Estimates for ideal, clean interfaces

Crystal  Functional  Remark  Work of separation [J/m2]
Pm-3m HoRh(110) on Ccce AuSn4(010)  ML-estimated r2SCAN+rVV10  -  2
Sn(110) (I4_1/amd) deposited on Co2B(110) (I4/mcm)  ML-estimated r2SCAN+rVV10  -  3.6
Ta2C(01-11) (P-3m1) deposited on V3B2(100) (P4/mbm)  ML-estimated r2SCAN+rVV10  -  5.4
TiN(001) on a rock salt-structured SrO(110) substrate  ML-estimated r2SCAN+rVV10  this method failed a lab check: a work of adhesion's change between two substrates  1.4
P6/mmm LaGa2(10-11) on Im-3m Na(110)  ML-estimated r2SCAN+rVV10  -  1
Hf3Si2(100) (P4/mbm) deposited on TaSb2(20-1) (C2/m)  ML-estimated r2SCAN+rVV10  -  2.7
Ta2N(11-2-1) (P-31m) deposited on Ti2O(01-11) (P-3m1)  ML-estimated r2SCAN+rVV10  -  4.3
TaB2(10-11) (P6/mmm) deposited on InAs(111)A (F-43m)  ML-estimated r2SCAN+rVV10  this method failed a lab check: work of separation  1.2
Ba(110) on a rock salt-structured NbC(110) substrate  ML-estimated r2SCAN+rVV10  this method has passed no lab check, and failed one on pairs that react  2.3
TaB2(10-11) (P6/mmm) deposited on Cd(10-11) (P6_3/mmc)  ML-estimated r2SCAN+rVV10  -  1.7
PbCl2(100) (Pnma) deposited on BaTiO3(100) (P4mm)  ML-estimated r2SCAN+rVV10  -  0.4
PdGa(111) (P2_13) deposited on Nb4O5(201) (P4_2/nmc)  ML-estimated r2SCAN+rVV10  -  2